1. Ge1−xSnx (x = 0.09375)/Si1−xGex (x = 0.25) heterostructure, coherently strained to (001)-oriented GaAs: ML-HSE06+SOC (remark: this method failed a lab check) ΔE_v (first layer relative to the second layer) 0.69 eV
2. Al3Co on amorphous SiO2: ML-r2SCAN meta-GGA (remark: a learned potential made the glass) work of separation with slabs frozen at the interface geometry 0.60 J m⁻²
3. bilayer of SrHI: ML-r2SCAN+rVV10 (remark: this method failed a lab check) interlayer separation energy 0.251 J m⁻²
4. Y2CoGe in Amm2, Ge vacancy diffusion, path: the easiest: ML-r2SCAN on a learned potential's paths migration barrier 1.52 eV